- Sb(H2PO2)3 (P-1): ML-r²SCAN mh* 3.00 m₀
- Si2H7As5O4 (P21/c): ML-r2SCAN+rVV10 mh* 1.49 m₀
- HoO(NO3) (Aem2): ML-r2SCAN+rVV10 mh* 2.93 m₀
- monoclinic SbB₂O₃F₃ (P2₁, No. 4): ML-r2SCAN+rVV10 mh* 2.58 m₀
- monoclinic MgV₂O₆ (magnesium metavanadate) (C2/c, No. 15): ML-r²SCAN mh* 4.5 m₀
- C6H8BrN3O2 (P21/c): ML-r2SCAN+rVV10 mh* 6.8 m₀
- monoclinic Na₂Si₂O₅ (sodium disilicate) (P2/c, No. 13): ML-r2SCAN+rVV10 mh* 7.4 m₀
- trigonal Ga₂HfF₆ (P-31m, No. 162): ML-r2SCAN+rVV10 mh* 0.91 m₀
- monoclinic Rb₆OSeF₂ (P2₁, No. 4): ML-r²SCAN mh* 6.3 m₀
- orthorhombic Al₂SiO₄F₂ (Pnma, No. 62): ML-r²SCAN mh* 2.68 m₀
- rhombohedral KCeSeS (R3m, No. 160): ML-r2SCAN+rVV10 mh* 42 m₀
- rhombohedral Ba₂YF₇ (R3m, No. 160): ML-r²SCAN mh* 10.9 m₀